Surrogate-model predictions for known or invented materials (not first-principles results).

Calculations on Sr$_{5}$YSe$_{6}$ in C2/m with ML-r2SCAN+rVV10 yield a minimum Drude plasma frequency over polarization directions of 2.5 eV.
Calculations on YNO4 in I41/amd with ML-r²SCAN yield a n of 1.7.
With ML-r²SCAN, we obtain for Na$_{2}$SbF$_{5}$ in P2$_{1}$2$_{1}$2$_{1}$ a Δn of 0.03.
With ML-r²SCAN, we obtain for CuAuK$_{2}$S$_{4}$ in Fmm2 an energy difference between the first and second conduction bands of 1.0 eV.
Calculations on C$_{6}$H$_{12}$Cl$_{2}$HgN$_{4}$O$_{3}$ in P$\bar{1}$ with ML-r2SCAN + spin-orbit coupling yield a VB spin splitting of 0.0 meV.
Calculations on CsNbB2O6 in Pmn21 with ML-r²SCAN yield an e⁻ polaron eff. mass of 2.4 m₀.
Calculations on Cu2Mn(BO3)2 in C2/m with ML-r2SCAN+U and HSE06 yield an electronic polarizability α$_{e}$ of 13 Å³ per formula unit.
With ML-r²SCAN, we obtain for AgGa$_{3}$As$_{2}$S$_{2}$ in P$\bar{4}$m2 an effective hole mass parallel to the ab plane of 0.6 m₀.
With ML-r²SCAN, we obtain for La$_{4}$MnOS$_{6}$ in P6$_{3}$mc an effective hole mass parallel to the ab plane of 4 m₀.
With ML-r²SCAN, we obtain for AlNbMo$_{6}$ in P4/mmm a cohesive energy E$_{c}$ including the spin-orbit interaction of 5.6 eV/atom.
Calculations on Ta$_{2}$Ni$_{3}$Ga in P6$_{3}$/mmc with ML-r²SCAN yield a stiffness coefficient c$_{11}$ of 367 GPa.
With ML-r2SCAN+rVV10, we obtain for P-421c Pd4S(100) on Fm-3m Au(111) a closest atomic contact across the interface of 2.6 Å.
With ML-r²SCAN, we obtain for Yb$_{3}$Re$_{2}$NiSn$_{3}$ in P4/mmm a lowest plasmon excitation energy of 15 eV.
With ML-r²SCAN, we obtain for Zr6MnPt in Pm-3 a stiffness coefficient c$_{11}$ of 180 GPa.
With ML-r²SCAN, we obtain for MgPt$_{2}$ in P6$_{3}$/mmc a hydrostatic bulk modulus of 171 GPa.
With ML-r2SCAN+rVV10, we obtain for Cs6TeS3 in Pc a vib. free energy (1000 K) of -587 meV atom⁻¹.
With ML-r²SCAN, we obtain for VNiRuIr in Pmmm a hydrostatic bulk modulus of 287 GPa.
Calculations on C2H6ZnO6 in P21/c with ML-r2SCAN+U+rVV10 yield a density of states effective mass for electrons of 5 m₀.
With ML-r2SCAN+rVV10, we obtain for SrBeSnS4 in P21/m a mass density of 3.7 g/cm3.
Calculations on NaMo(PO4)F in C2/c with ML-r2SCAN and HSE06 yield a stiffness coefficient c$_{12}$ of 47 GPa.
With ML-r²SCAN, we obtain for CdAuO$_{2}$ in Cmmm a θ$_{D}$ of 238 K.
With ML-r2SCAN+rVV10, we obtain for Sc2S2O9 in C2 a widest gap in the phonon density of states of 294 cm⁻¹.
With ML-r2SCAN+rVV10, we obtain for Y$_{2}$Th$_{4}$SnSe$_{12}$ in Amm2 (temp. 300 K) a four-phonon share of heat-carrying phonon scattering in per cent of 9.
With ML-r2SCAN+rVV10, we obtain for In$_{3}$As$_{2}$ in P$\bar{3}$m1 a hyperbolic window width of 0.00 eV.
With ML-r2SCAN+rVV10, we obtain for Ba$_{5}$LaS$_{4}$ in R$\bar{3}$m an absorption cross section per unit volume of a small sphere in water from 700 to 1350 nm of 26 μm²/μm³.
With ML-r²SCAN, we obtain for Zr$_{5}$Tl$_{3}$Bi$_{2}$Br$_{3}$O$_{25}$ in C2 a R (below E$_{g}$) of 0.13.
With ML-r²SCAN, we obtain for Be$_{6}$Nb$_{9}$Mo$_{12}$Ir$_{2}$S$_{3}$ in I$\bar{4}$2m a N(E$_{F}$) of 0.46 per eV per atom.
With ML-HSE06+D3, we obtain for K$_{3}$ZrTa$_{3}$Se$_{3}$S$_{5}$ in Amm2 a mean atomic volume of 21 A^3/atom.
With ML-r²SCAN, we obtain for Pt$_{2}$SnO$_{6}$ in C2/m a vib. free energy (1000 K) of -180 meV atom⁻¹.
Calculations on ZrV$_{3}$Co$_{10}$B$_{8}$ in Fmmm with ML-r²SCAN yield a mean atomic volume of 9.3 A^3/atom.
With ML-r2SCAN+rVV10 shifted to the HSE06 gap, we obtain for LuUSe$_{4}$ in C2/m a direct absorption edge (α = 1 μm⁻¹) of 2.0 eV.
Calculations on MoF$_{4}$ in P2$_{1}$/c with ML-r2SCAN+rVV10 yield a maximum integrated spin magnetization within an atomic sphere of 0.9 μ_B.